Estimates, from a fitted model

# ML-estimated lattice parameter c [Å]; ML-estimated volume per atom [Å³ per atom]; ML-estimated bulk modulus B [GPa]; ML-estimated enthalpy of formation ΔH_f [eV/atom]
SmTlSe [P-62m]: 6.94 26.7 52 -1.32
RbCa3PO6 [R-3c]: 12.25 14.05 83 -3.12
CoAl2S4 [I-4]: 9.72 19.74 53 -1.13
DyMn4Ga8 [I4/mmm]: 5.48 15.68 96 -0.30
Li3Sr0.5MnCa0.5N3 [R-3]: 10.87 11.36 79 -0.76
Lu2Si3N6 [R-3c]: 11.69 11.85 187 -1.57
HfCo3Ag2 [P6/mmm]: 4.860 14.58 151 -0.06
Li2.5Fe0.5N [P6/mmm]: 5.83 11.14 56 -0.46
SrScSi4P7 [P63mc]: 11.19 19.82 71 -0.65
Rb2GeSi3O9 [P-3c1]: 10.20 13.57 90 -2.79
Au9Ca2Nd [P63/mmc]: 8.08 19.95 99 -0.57
Cu2.6Zn0.4SbS4 [I-42m]: 11.79 19.88 69 -0.36
CaP2I2 [P3_221]: 12.85 31.6 21.0 -1.01
Gd0.07Pr0.63Yb0.25Eu0.05AlO3 [R-3c]: 12.75 10.73 193 -3.65
Ag3In0.2Sb0.8S3 [R3c]: 10.21 21.9 29.3 -0.23
Cd3YbB3O9 [P6_3cm]: 7.88 11.51 131 -2.43